| Compound | Space group | Method | Bulk modulus [GPa] |
|---|---|---|---|
| orthorhombic RaGaP2N5 | P212121, no. 19 | ML-r2SCAN+rVV10 | 125 |
| tetragonal Mg2Pd4GaBi | I-4m2, no. 119 | ML-DFT-r2SCAN | 112 |
| tetragonal Li2CaTiTe2Se2 | I-42m, no. 121 | ML-r2SCAN+rVV10 | 29.7 |
| tetragonal Li4Sn | I4/m, no. 87 | ML-DFT-r2SCAN | 26.6 |
| rhombohedral CdZr4(VO4)6 | R-3, no. 148 | ML-DFT-r2SCAN | 47.9 |
| triclinic BaSrCaWO6 | P-1, no. 2 | ML-DFT-r2SCAN | 127 |
| KPrS2 | R-3m | ML-r2SCAN+rVV10 | 44.7 |
| triclinic NiP2O6 | P-1, no. 2 | ML-r2SCAN+U | 62 |